Machine-learning estimates, not calculations

4H-SiC (P63mc), As on Si's site next to Mg on Si's site
functional: ML-predicted HSE06
remark: shallow levels aren't counted
ε(0/-) − Ev: 0.8 eV